Provenance: each value below was estimated by a machine-learned model emulating the named method, and none was calculated or measured. Some random noise has been added.

The entry for the Bi_O-Bi_N complex in sinoite (disilicon dinitride oxide) records the ML-HSE06 binding energy for neutral pair from neutral constituents (positive if bound) as 1.1 eV.
Density functional theory with ML-HSE06 puts the binding energy of the complex for neutral defects (positive = bound) for a Be–Ta defect pair (BeSi–TaSi) in 3C-carborundum at 2.2 eV.
With ML-HSE06, the binding energy of the complex for neutral pair from neutral constituents (isolated defects minus complex) for F on P's site next to Se on P's site in zinc-blende InP (F-43m) is about 0.65 eV.
For C on Si's site next to vanadium on Si's site in beta-Si3N4 (P63/m), the ML-HSE06 pair binding energy (energy cost of separating the pair) for neutral defects is 1.7 eV.
